Machine-learning estimates (not simulated directly)

Task: estimate the ML-r²SCAN+rVV10 result for (SF3)(BiF4) (space group R3).
Answer: shear modulus 8.7 GPa

Q: What does ML-HSE06 + spin-orbit coupling give for an InxAl1−xP (x = 0.5625)/ZnxMg1−xS (x = 0.75) heterostructure, pseudomorphic on Zn0.5625Mg0.4375S(001) (remark: this method failed a lab check)?
A: The hole barrier from the first layer into the second is 1.26 eV.

Q: What does ML-DFT (r2SCAN) give for CoTiTaP metallic glass (atomic ratio Co:Ti:Ta:P = 52:33:10:5) (remark: a learned potential made the glass)?
A: The density is 8.33 g/cm³.

Q: What does ML-r²SCAN with hybrid band edges give for the GaAs/a-NbPrO4 interface (remark: a learned potential made the glass; this method failed a lab check; 4f levels left out)?
A: The electron barrier is 1.34 eV.

Task: estimate the ML model of a dielectric-dependent hybrid + spin-orbit coupling result for a PbTiO3/BaTiO3 heterostructure, pseudomorphic on Ba0.5Pb0.5TiO3(001) (remark: this method failed a lab check).
Answer: electron barrier from the first layer into the second -0.04 eV

Q: What does ML-DFT (r2SCAN) give for SrUO4 (space group F-43m)?
A: The mean electron mass is 14.8 electron masses.

Task: estimate the ML-DFT (r2SCAN) result for the interface between Zr3In and a-SiO2 (remark: a learned potential made the glass; this method failed a lab check).
Answer: effective work function 3.88 eV

Task: estimate the ML-DFT (r2SCAN) result for monoclinic Y2TiS5 (space group C2/c).
Answer: electronic permittivity 10.0